Crystal; Functional; Remark; Contact angle [degrees]
Sb(0001) on WSi2(101) (molybdenum disilicide structure); ML-r2SCAN+rVV10; this method failed a lab check; 0
In(101) on CaWO4(001) (scheelite structure); ML-r2SCAN+rVV10; this method failed a lab check; 111
Li(110) on MoB2(01−12) (rhombohedral MoB2 structure); ML-r2SCAN+rVV10; this method failed a lab check; 0
Ga(010) on Sr-terminated SrVO3(001) (cubic perovskite structure); ML-r2SCAN+rVV10; this method failed a lab check; 107
Hf(0001) on Ti-ended PbTiO3(100) (tetragonal perovskite structure); ML-r2SCAN+rVV10; this method failed a lab check; 71
In(101) on B-terminated TiB2(0001) (aluminium diboride structure); ML-r2SCAN+rVV10; this method failed a lab check; 0
Cr(110) on NiSi2(110) (fluorite structure); ML-r2SCAN+rVV10; this method failed a lab check; 75
Pb(111) on CaTiO3(001) (orthorhombic perovskite structure); ML-r2SCAN+rVV10; this method failed a lab check; 90